{"compound": "Ta4Cl3Co", "space_group": "Pmmm", "system": "(001) surface", "method": "ML-r²SCAN", "r²SCAN adsorption energy of S [eV]": -0.65}
{"compound": "Bi4GaSe7(0001) slab", "space_group": "P-3m1, no. 164", "method": "ML-RPBE", "RPBE adsorption energy of H [eV]": 0.45}
{"compound": "Cu2Ni5(201) slab", "space_group": "C2/c, no. 15", "method": "an ML model of the study of adsorption in HSE06+D4 (starting from r2SCAN's structures)", "ΔE_ads of O (HSE06-D4) [eV]": 0.19}
{"compound": "YPd3", "space_group": "Pm-3m", "system": "(111) surface", "method": "ML-RPBE", "energy of adsorption of OH (GGA-RPBE) [eV]": -0.55}
{"compound": "YIr2Si", "space_group": "P63/mmc", "system": "(10-11) surface", "method": "ML-RPBE", "RPBE adsorption energy of S [eV]": -2.32}
{"compound": "MgGaAsTe(210) slab", "space_group": "Pca2_1, no. 29", "method": "an ML model of the study of adsorption in HSE06+D4 (starting from r2SCAN's structures)", "adsorption energy E_ads of CO calculated using HSE06 with the D4 dispersion correction [eV]": -0.55}
{"compound": "Ir3Au(111) slab", "space_group": "Pm-3m, no. 221", "method": "an ML model of the study of adsorption in HSE06 (starting from r2SCAN's structures)", "HSE06 ΔE_ads(H) [eV]": -0.62}
{"compound": "TiGa(100) slab", "space_group": "Pnma, no. 62", "method": "an ML model of the study of adsorption in HSE06+D4 (starting from r2SCAN's structures)", "ΔE_ads of O (HSE06-D4) [eV]": -2.25}
{"compound": "Mg6Sc9Ga3Cu10Ge2(11-23) slab", "space_group": "R3m, no. 160", "method": "ML-BEEF-vdW, on RPBE's structures", "adsorption energy ΔE_H calculated with the BEEF-vdW functional [eV]": -0.80}
{"compound": "Ni2Bi3Sb(100) slab", "space_group": "P2_1, no. 4", "method": "ML-RPBE", "RPBE adsorption energy of S [eV]": -0.06}
{"compound": "fcc gallium(111) slab", "method": "ML-r²SCAN", "ΔE_ads(OOH) at the r²SCAN level [eV]": 3.39}
{"compound": "SrSiN2(010) slab", "space_group": "Cmce, no. 64", "method": "an ML model of the study of adsorption in HSE06+D4 (starting from r2SCAN's structures)", "ΔE_ads of S (HSE06-D4) [eV]": -0.79}
{"compound": "Ir4Ta6Ti6Ga2C9(0001) slab", "space_group": "P31m, no. 157", "method": "an ML model of the study of adsorption in HSE06 (starting from r2SCAN's structures)", "HSE06 ΔE_ads(O) [eV]": 0.95}
{"compound": "YV2N3(0001) slab", "space_group": "P-3m1, no. 164", "method": "an ML model of the study of adsorption in HSE06+D4 (starting from r2SCAN's structures)", "adsorption energy E_ads of CO calculated using HSE06 with the D4 dispersion correction [eV]": -1.93}
{"compound": "Ti2OSe2", "space_group": "Pnma", "system": "(013) surface", "method": "ML-RPBE", "RPBE adsorption energy of S [eV]": -1.06}
{"compound": "YHf2N4(130) slab", "space_group": "Cmcm, no. 63", "method": "ML-r²SCAN", "r²SCAN adsorption energy of H [eV]": -1.52}
{"compound": "NiZr(112) slab", "space_group": "P4_2/nmc, no. 137", "method": "an ML model of the study of adsorption in HSE06 (starting from r2SCAN's structures)", "adsorption energy E_ads of CO calculated with the HSE06 hybrid functional [eV]": -2.43}
{"compound": "Na7Nb16AgTe32(11-20) slab", "space_group": "P3m1, no. 156", "method": "ML-RPBE", "energy of adsorption of OH (GGA-RPBE) [eV]": -1.20}
{"compound": "Ca3PtCu3(1-11) slab", "space_group": "P1, no. 1", "method": "ML-RPBE", "RPBE adsorption energy of H [eV]": -0.39}
{"compound": "ScPdAu6(100) slab", "space_group": "C2/m, no. 12", "method": "an ML model of the study of adsorption in HSE06+D4 (starting from r2SCAN's structures)", "adsorption energy E_ads of CO calculated using HSE06 with the D4 dispersion correction [eV]": -0.95}
{"compound": "O3Sn(100) slab", "space_group": "Pm-3n, no. 223", "method": "ML-RPBE", "RPBE adsorption energy of O [eV]": 2.88}
{"compound": "MnCu3O4", "space_group": "Pm-3n", "system": "(321) surface", "method": "ML-RPBE", "RPBE adsorption energy of H [eV]": -0.90}
{"compound": "Zr3GeC2(10-14) slab", "space_group": "P6_3/mmc, no. 194", "method": "ML-RPBE", "RPBE adsorption energy of H [eV]": -0.59}
{"compound": "Ac7S8(100) slab", "space_group": "Fm-3m, no. 225", "method": "ML-RPBE", "energy of adsorption of CO (GGA-RPBE) [eV]": -0.59}
{"compound": "lanthanum dialuminide(20-23) slab", "space_group": "P6_3/mmc, no. 194", "method": "ML-r²SCAN", "r²SCAN adsorption energy of F [eV]": -2.61}
{"compound": "Ni2PdSn2(001) slab", "space_group": "P4/nmm, no. 129", "method": "an ML model of the study of adsorption in HSE06 (starting from r2SCAN's structures)", "adsorption energy E_ads of CO calculated with the HSE06 hybrid functional [eV]": -0.83}
{"compound": "Mn2Ge5Ir13(001) slab", "space_group": "Cm, no. 8", "method": "ML-RPBE", "RPBE adsorption energy of Cl [eV]": -0.70}
{"compound": "Ba2In7Ga12(0001) slab", "space_group": "P-3, no. 147", "method": "ML-BEEF-vdW, on RPBE's structures", "BEEF-vdW-computed energy of adsorption for CH3 [eV]": 0.82}
{"compound": "Mg2ZrGa5Fe4Co2(03-31) slab", "space_group": "P-3, no. 147", "method": "ML-r²SCAN", "r²SCAN adsorption energy of H [eV]": -0.76}
{"compound": "Co2NbGa(110) slab", "space_group": "Fm-3m, no. 225", "method": "an ML model of the study of adsorption in HSE06+D4 (starting from r2SCAN+rVV10's structures)", "ΔE_ads of S (HSE06-D4) [eV]": -3.29}
{"compound": "TaNb2", "space_group": "P6/mmm", "system": "(10-11) surface", "method": "ML-RPBE", "RPBE adsorption energy of H [eV]": -0.84}
{"compound": "YNiGa6", "space_group": "P4/mmm", "system": "(112) surface", "method": "an ML model of the study of adsorption in HSE06 (starting from r2SCAN+rVV10's structures)", "HSE06 ΔE_ads(O) [eV]": -0.36}